HfO10Sn2Ti2Zr(11-20) surface (R3m), from the bulk band edges by ML-hybrid DFT (HSE06) => VBM depth below vacuum 6.08 eV
C39H31ClO4S (P1) by ML-r2SCAN+rVV10 => formation enthalpy -0.08 eV atom⁻¹
Fe3Si on 4H-SiC(0001) by ML-r2SCAN with HSE06 band edges (remark: this method failed a lab check) => Schottky barrier Φ_n 1.17 eV
junction between β-Al1.5In0.5O3 and β-Al0.5Ga1.5O3, (010) orientation, at the in-plane lattice constant of β-AlIn0.25Ga0.75O3 by an ML model of a dielectric-dependent hybrid with spin–orbit coupling (remark: this method failed a lab check) => VBM of the first layer relative to the second layer -0.32 eV
Ba2CaNi9 (R3m) by ML-DFT (r2SCAN) => bare plasma frequency ω_pl 2.36 eV
BaSnO3/AgNbO3 on La0.5Bi0.5GaO3(001) by an ML model of a dielectric-dependent hybrid with spin–orbit coupling (remark: this method failed a lab check) => CBM of the second layer relative to the first layer -0.25 eV
SiO2 (001) (α-cristobalite type)/Ag (001) interface by ML-r2SCAN+rVV10 with HSE06 band edges => Schottky barrier Φ_n 3.43 eV
Ca4O19P6 (P-1), C incorporated on the O sublattice (CO) by ML-hybrid DFT (HSE06) (remark: further charges may be stable) => trap level E_t − E_v (1+/0) 2.81 eV
Ru2VSi (P4/mmm), (110) surface by ML-DFT (r2SCAN) => workfunction 4.64 eV
junction between BaHf0.25Ti0.75O3 and KNbO3, (001) orientation, at the in-plane lattice constant of BaZrO3 by an ML model of a dielectric-dependent hybrid with spin–orbit coupling (remark: this method failed a lab check) => VBM of the first layer relative to the second layer -0.12 eV
glassy germanium dioxide by ML-DFT (r2SCAN) (remark: a learned potential made the glass) => per-atom formation energy -2.09 eV atom⁻¹
Au2Pd2Zn3 (C2/m) by ML-DFT (r2SCAN) => K_0 142 GPa
junction between In0.375Al0.625As0.4375Sb0.5625 and AlAs0.1875Sb0.8125, (001) orientation, at the in-plane lattice constant of GaSb by ML-HSE06 with spin–orbit coupling (remark: this method failed a lab check) => VBM of the first layer relative to the second layer 0.02 eV
BaO8P2Zn2 (P21/c), K incorporated on the Ba sublattice (KBa) by ML-DD-RSH-CAM (remark: further charges may be stable) => trap level E_t − E_v (1+/0) 1.07 eV
Sr5SnNb36O96 (Pm) by ML-hybrid DFT (HSE06) => electronic dielectric constant 4.49
Br2GeLu2 (R-3m) by ML-r2SCAN+rVV10 => effective mass of holes 0.83 m_e